{"formula": "β-gallia-type Ga2O3(100) covered by Nb(110)", "xc": "ML-r²SCAN+rVV10", "remark": "this method failed a lab check", "contact angle [degrees]": 105}
{"formula": "YTaO4(010) covered by Ir(001)", "xc": "ML-r²SCAN+rVV10", "remark": "this method failed a lab check", "contact angle [degrees]": 135}
{"formula": "CaMoO4(001) covered by Co(0001)", "xc": "ML-r²SCAN+rVV10", "remark": "this method failed a lab check", "contact angle [degrees]": 131}
{"formula": "quartz-type SiO2(0001) covered by Co(0001)", "xc": "ML-r²SCAN+rVV10", "remark": "this method failed a lab check", "contact angle [degrees]": 153}
{"formula": "Ce(001) on LiYF4(112) (scheelite structure)", "xc": "ML-r²SCAN+rVV10", "remark": "this method failed a lab check", "contact angle [degrees]": 120}
{"formula": "Ni2Si(101) covered by CoAl(110)", "xc": "ML-r²SCAN+rVV10", "remark": "this method failed a lab check", "contact angle [degrees]": 63}
{"formula": "LaGaO3(100) covered by CuPd(110)", "xc": "ML-r²SCAN+rVV10", "remark": "this method failed a lab check", "contact angle [degrees]": 107}
{"formula": "RuAl(110) on MgF2(110) (rutile structure)", "xc": "ML-r²SCAN+rVV10", "remark": "this method failed a lab check", "contact angle [degrees]": 142}
{"formula": "In(101) on ScB2(10−11) (aluminium diboride structure)", "xc": "ML-r²SCAN+rVV10", "remark": "this method failed a lab check", "contact angle [degrees]": 0}
{"formula": "Tl(0001) on OsO2(101) (rutile structure)", "xc": "ML-r²SCAN+rVV10", "remark": "this method failed a lab check", "contact angle [degrees]": 3}
{"formula": "Sn-terminated Ti2SnC(0001) covered by AgMg(110)", "xc": "ML-r²SCAN+rVV10", "remark": "this method failed a lab check", "contact angle [degrees]": 38}
{"formula": "Mg(0001) on LiTaO3(10−10) (lithium niobate structure)", "xc": "ML-r²SCAN+rVV10", "remark": "this method failed a lab check", "contact angle [degrees]": 62}
{"formula": "CuPd(110) on V2C(110) (ζ-Fe2N structure)", "xc": "ML-r²SCAN+rVV10", "remark": "this method failed a lab check", "contact angle [degrees]": 11}
{"formula": "Sc2O3(110) covered by Y(0001)", "xc": "ML-r²SCAN+rVV10", "remark": "this method failed a lab check", "contact angle [degrees]": 58}
{"formula": "Sb(0001) on VC(110) (rock salt structure)", "xc": "ML-r²SCAN+rVV10", "remark": "this method failed a lab check", "contact angle [degrees]": 0}
{"formula": "Sc-terminated ScB2(0001) covered by Ni(001)", "xc": "ML-r²SCAN+rVV10", "remark": "this method failed a lab check", "contact angle [degrees]": 53}